crystal & symmetry & method & direct absorption onset at α = 1 μm⁻¹ [eV] \\
\hline
Rh$_2$Ge$_3$O$_9$ & C2/c & ML-r2SCAN shifted to the HSE06 gap & 3.2 \\
Fe3Tc2Ti(SbO4)6 & I-4 & ML-r2SCAN+U shifted to the HSE06 gap & 2.0 \\
K$_2$RbNp$_3$O$_{12}$ & R$\bar{3}$m, rhombohedral & ML-r2SCAN shifted to the HSE06 gap & 3.1 \\
BiLaS$_3$ & R3c & ML-r2SCAN shifted to the HSE06 gap + spin-orbit coupling & 1.9 \\
Cr$_2$CdLa$_4$S$_{10}$ & Pbcm & ML-r2SCAN shifted to the HSE06 gap & 1.9 \\
Cr$_2$SrHgO$_6$ & P-6m2 & ML-r2SCAN+U shifted to the HSE06 gap & 2.1 \\
WSe6ICl6 & P-1 & ML-r2SCAN+U+rVV10 shifted to the HSE06 gap & 1.4 \\
Si5H11Cl2O3Cr & P-1 & ML-r2SCAN+rVV10 shifted to the HSE06 gap & 3.5 \\
C$_{14}$H$_{12}$F$_2$N$_2$Pb & C2/c & ML-r2SCAN+rVV10 shifted to the HSE06 gap & 4.0 \\
Cu$_3$Se$_2$O$_6$Cl$_2$ & C2/m & ML-r2SCAN+U shifted to the HSE06 gap & 3.3 \\
Ag$_7$O$_2$I$_2$Cl & I4/mmm & ML-r2SCAN shifted to the HSE06 gap & 1.8 \\
LiZn(SeO4)F & Pnma & ML-r2SCAN shifted to the HSE06 gap & 6.1 \\
TcO$_2$ (technetium dioxide) & R-3m & ML-r2SCAN+U+rVV10 shifted to the HSE06 gap & 2.4 \\
Mg$_2$Ba$_5$Te$_2$Se$_{11}$ & P4/mmm & ML-r2SCAN+rVV10 shifted to the HSE06 gap & 1.6 \\
RhKRb$_2$F$_6$ & Fm-3m & ML-r2SCAN shifted to the HSE06 gap & 6.4 \\
AlHg$_2$NaS$_4$ & I222 & ML-r2SCAN+rVV10 shifted to the HSE06 gap & 2.9 \\
LiSnInF6 & P4_2nm, No. 102 & ML-r2SCAN shifted to the HSE06 gap & 4.9 \\
Mg$_2$MnV$_2$O$_8$ & P2$_1$/c & ML-r2SCAN+U shifted to the HSE06 gap & 3.3 \\
K3BaZn2F9 & P-3m1 & ML-r2SCAN shifted to the HSE06 gap + spin-orbit coupling & 7.5 \\
Ta$_4$Sr$_5$O$_{15}$ & P-3m1 & ML-r2SCAN shifted to the HSE06 gap & 5.0 \\
YOAt & P4/nmm & ML-r2SCAN+rVV10 shifted to the HSE06 gap & 3.9 \\
Cr$_2$SmLi$_3$S$_6$ & C2/m & ML-r2SCAN shifted to the HSE06 gap & 2.7 \\
Rb$_2$Sc$_2$O$_7$B$_2$ & P2$_1$/c & ML-r2SCAN shifted to the HSE06 gap & 6.1 \\
Sn$_2$Zr$_3$Pb$_5$O$_{15}$ & Cmm2 & ML-r2SCAN shifted to the HSE06 gap & 3.8 \\
ZnFe7Si4O16 & Cm & ML-r2SCAN+U shifted to the HSE06 gap & 3.5 \\
GaMn$_2$CuO$_6$ & C2/c & ML-r2SCAN+U shifted to the HSE06 gap & 2.0 \\
C$_{16}$H$_{20}$BrN & P2$_1$ & ML-r2SCAN+rVV10 shifted to the HSE06 gap & 4.8 \\
CaRa$_3$S$_4$ & P4/mmm & ML-r2SCAN+rVV10 shifted to the HSE06 gap & 3.2 \\
RhNaCs$_2$F$_6$ & Fm-3m & ML-r2SCAN shifted to the HSE06 gap & 5.5 \\
C15H16ClBr3O4 & P-1 & ML-r2SCAN+rVV10 shifted to the HSE06 gap & 4.4 \\
UHgS$_4$ & Cmmm & ML-r2SCAN+rVV10 shifted to the HSE06 gap & 2.0 \\
Mn$_5$Tb$_2$BaGe$_2$O$_{17}$ & P-1 & ML-r2SCAN+U shifted to the HSE06 gap & 2.2 \\